| compound | space group | system | functional | result |
|---|---|---|---|---|
| Pb3Mo2O9(010) | P21/m | - | ML-DFT-r2SCAN | filled surface states above valence top 0.17 eV |
| SrNiF5(110) | C2/c | - | ML-r2SCAN+U | filled surface states above valence top 0.36 eV |
| Au3O2(SeO4) | Cmc21 | - | ML-DFT-r2SCAN | density 8.4 g/cm³ |
| CuNiMnFeO4 | P2/c | - | ML-r2SCAN+U | lead of parallel spins over the best other order -81 meV per magnetic atom |
| LiScTiO4 | P4122 | - | ML-DFT-r2SCAN | elastic constant (C33) 195 GPa |
| Ba2ZrTe4 | P21/m | at 300 K | ML-r2SCAN+rVV10 | lattice thermal conductivity (c) 0.5 W/(m K) |
| CuCoPdO4 | Imma | at 300 K | ML-r2SCAN+U | median speed (heat carriers) 3.2 km/s |
| Zr30VCo5Sn23 | Fmm2 | - | ML-DFT-r2SCAN | states at Fermi level 0.54 per eV per atom |
| BaPt4CuGa2 | P4mm | - | ML-DFT-r2SCAN | unscreened plasma energy of free electrons 4.7 eV |
| film of trigonal Ag2BaS2(10-11) on tetragonal K2PdCl4(201) | - | - | ML-r2SCAN+rVV10 with HSE06 band edges | conduction offset (film less substrate) 0.9 eV |
| La2LuSe3 | P-3m1 | - | ML-DFT-r2SCAN | interband ε2 (1.5 eV) 2.8 |
| Si4Ir5Se | P4/mmm | - | ML-DFT-r2SCAN | width of hyperbolic range 0.04 eV |